1. Mn in I-43m, No. 217, isolated B solute atom: ML-r2SCAN meta-GGA heat of solution from its element -0.23 eV
2. Pm-3m SrMg(111) on Pnma GeS(100): ML-r2SCAN+rVV10 with HSE06 band edges (remark: this method failed a lab check) electron barrier 0.53 eV
3. BAs(110)–TaSn2 interface: ML-r2SCAN meta-GGA interface energy 1.21 J/m²
4. amorphous SiO2/HfO2 with an oxide layer of 75% Bi and 25% P: ML-r2SCAN meta-GGA (remark: a learned potential made the glass; this method failed a lab check; the HfO2 is largely crystalline) threshold shift -0.710 V
5. Se58Te23Ge12Si7 glass: an ML model of a learned potential density 4.26 g/cm³
6. In0.0625Al0.1875Ga0.75As/Al0.4375Ga0.5625As0.25Sb0.75 on In0.5Al0.5As(001): ML-HSE06 with spin–orbit coupling (remark: this method failed a lab check) electron barrier from the first layer into the second 0.65 eV
7. 1L ZrS2 supported on 1T-TaS2: ML-r2SCAN+rVV10 with HSE06 band edges (remark: this method failed a lab check) electron barrier 0.35 eV
8. AlGaSb2(001)–HfGa2 interface: ML-r2SCAN meta-GGA interface energy 0.97 J/m²
9. hexagonal Co(0001)/ZrSiO4(100) stack: ML-r2SCAN+rVV10 (remark: this method failed a lab check) work of separation 1.12 J/m²
10. SiSO4·H2O in C2/c, No. 15: ML-r2SCAN+U (remark: without LO-TO splitting) highest zone-center phonon 3443 cm⁻¹
11. BaHo4S4 in P2/m: ML-r2SCAN meta-GGA formation energy -2.05 eV per atom
12. Mg4SnO6 in R-3c, No. 167: ML-r2SCAN meta-GGA hole mass 3.17 m_e